Wherever a method is named below, the value is a machine-learned estimate of what it would give, not a calculation or measurement. Some random noise has been added.

We consider the Ag_i defect at the Os/Ge(001) interface (remark: an idealized interface), for which the ML-estimated r2SCAN solute segregation energy (energy with the dopant at its preferred interface site less that with it in the semiconductor) is about -2.0 eV.
For the segregation energy (energy change on moving the dopant from inside the semiconductor to its most stable interface site) for the Ga/Si(111) interface with Sc at an interstitial site (remark: an idealized interface), the ML-estimated r2SCAN value is -2.6 eV.
Applied to S at a site normally held by Si at the junction of WGe2 and Si(001) (remark: an idealized interface), ML-estimated r2SCAN gives the segregation energy (final minus initial energy as the dopant leaves the semiconductor interior for the best interface site) as -2.2 eV.
In the ML-estimated r2SCAN description of substitutional S at the buried interface of Lu5Si3-covered Si(001) (remark: an idealized interface), the segregation energy (final minus initial energy as the dopant leaves the semiconductor interior for the best interface site) is about -3.2 eV.
For Sb on the Ge sublattice at an interface site in the Lu3Si5/Ge(111) stack (remark: an idealized interface), the segregation energy (energy change on moving the dopant from inside the semiconductor to its most stable interface site) at the ML-estimated r2SCAN level of theory is about -1.3 eV.
In the case of interstitial Co at the boundary between Si(110) and a film of Au2Ga (remark: an idealized interface), the minimum segregation energy (interface minus semiconductor interior, at the most favourable site) from ML-estimated r2SCAN is -0.74 eV.
With exchange and correlation described by ML-estimated r2SCAN, the segregation energy per atom (most stable interface position minus a position inside the semiconductor) for a single B atom replacing Ge at an interface site in the Zr5Ge3 (Mn5Si3 type)/Ge(111) stack (remark: an idealized interface) is -0.1 eV.
Property: best-site segregation energy (interface minus semiconductor interior); system: interstitial Nb at the Ge(001) face beneath a layer of amorphous Lu2O3 (remark: an idealized interface; a learned potential made the glass); ML-estimated r2SCAN value: -4.3 eV.
Method: ML-estimated r2SCAN; property: bulk-to-interface transfer energy (dopant energy at the best interface site minus that in the semiconductor); structure: a single O interstitial at the plane of contact between TaB2 and SiGe(110) (remark: an idealized interface); value: -1.14 eV.
